Machine-learning estimates, not calculations

## TiSb₂(112)/CuAu₃(111) stack
ML-predicted r2SCAN+rVV10 results
interface separation energy: 1.9 J m⁻²